{"compound": "orthorhombic TlPbPSe4", "space_group": "#33", "method": "ML-r²SCAN and r²SCAN+rVV10", "ε(0)": 23.3}
{"compound": "Ca2Ga2PdO7", "space_group": "P21", "method": "ML-DFT-r2SCAN", "ε(0)": 12.9}
{"compound": "monoclinic Lu2CuFeO5", "space_group": "#14", "method": "ML-r²SCAN+U, with HSE06's ε∞", "ε(0)": 16.1}
{"compound": "NdEuCuS3", "space_group": "Pnma", "method": "ML-DFT-r2SCAN", "ε(0)": 16.8}